These calculated values have been blurred a little, so none is exact

According to approximate HSE06, one Mg atom in place of a host Si atom next to an extra C atom between lattice sites in 4H-SiC (remark: Mg_Si–C_i can rearrange into a lower defect) has a +1/0 level below the conduction band minimum of 2.36 eV.